Estimated by a model fitted to DFT

## 4H-SiC, carbon-on-silicon antisite neighboring vanadium at an interstitial site
ML-HSE06 results
remark: shallow levels aren't counted
E(0/-1) - E$_{VBM}$: 3.1 eV

## polar orthorhombic HfO2 [Pca21], W on Hf's site next to interstitial Ni
surrogate HSE06 results
binding energy (positive if they attract) (Fermi level at the conduction band's bottom): 0.05 eV